Surrogate-model predictions for materials that may not exist (not first-principles results)

Hg₀.₅Zn₀.₃₁₂₅Mg₀.₁₈₇₅Te/CdTe heterojunction, coherently strained to (110)-oriented CdTe / ML-HSE06 with spin–orbit coupling (remark: this method failed a lab check) / valence band lineup (Hg₀.₅Zn₀.₃₁₂₅Mg₀.₁₈₇₅Te measured from CdTe) 0.19 eV
FeSb electrode on a-ZrO₂ / ML-r²SCAN (remark: a learned potential made the glass) / work of adhesion Wad for rigid separation 0.26 J m-2